# Neural-network predictions for possibly hypothetical materials

1. amorphous Sb39As27Se29S5: ML-r²SCAN+rVV10 (remark: a learned potential made the glass) Young's modulus 24.1 GPa
2. amorphous Al64Si36 alloy (at.%, mass density 2.712 g cm⁻³): ML-r²SCAN+rVV10 (remark: a learned potential made the glass) Young's modulus 128 GPa
3. amorphous Zr58Hf42 oxynitride with 22% N: ML-r²SCAN+rVV10 (remark: a learned potential made the glass) Young's modulus 151 GPa
4. a-Sn9Ge25Si14Te52 (at.%): ML-r²SCAN+rVV10 (remark: a learned potential made the glass) Young's modulus 26.1 GPa
5. a-Nb51C27H22 (at.%, mass density 1.297 g cm⁻³): ML-r²SCAN+rVV10 (remark: a learned potential made the glass) Young's modulus 112 GPa
6. a-Al0.68Hf0.32O1.54N0.08: ML-r²SCAN+rVV10 (remark: a learned potential made the glass) Young's modulus 159 GPa
7. amorphous Si49Zr33Ge18 oxide: ML-r²SCAN+rVV10 (remark: a learned potential made the glass) Young's modulus 72 GPa
8. a-Ge19Sb6Te75 (at.%): ML-r²SCAN+rVV10 (remark: a learned potential made the glass) Young's modulus 20.0 GPa
9. amorphous Ge73Al15Sn12 oxide: ML-r²SCAN+rVV10 (remark: a learned potential made the glass) Young's modulus 60 GPa
10. amorphous Zr50Hf38Y12 oxide: ML-r²SCAN+rVV10 (remark: a learned potential made the glass) Young's modulus 140 GPa
11. amorphous Ge52Al32Ni16 oxide: ML-r²SCAN+rVV10 (remark: a learned potential made the glass) Young's modulus 88 GPa
12. a-Fe42Si17B30P11 (at.%): ML-r²SCAN (remark: a learned potential made the glass; the modulus is about 15% above a fully relaxed glass's) Young's modulus 188 GPa